Estimates, from a fitted model

Columns: ML-estimated thermal conductivity [W/(m K)]; ML-estimated atomic volume [Å³]; ML-estimated shear modulus [gigapascals]; ML-estimated melting point [K]
Al<sub>2</sub>SnO<sub>5</sub>: 7.7 10.74 92 2100
SrMn2Bi2: 3.30 29.5 21.1 1200
Sn<sub>3</sub>Ir: 9.1 21.8 50 1300
Na<sub>3</sub>Fe<sub>2</sub>AsO<sub>6</sub>: 2.07 12.47 32.6 1300
In2WN4: 10.5 14.11 54 1600
In3Ga4AgS11: 1.69 22.9 20.3 1200
Ti<sub>3</sub>Ag<sub>2</sub>SnO<sub>9</sub>: 1.72 11.53 63 1500
Ba<sub>2</sub>LuNbO<sub>6</sub>: 3.44 14.69 89 2800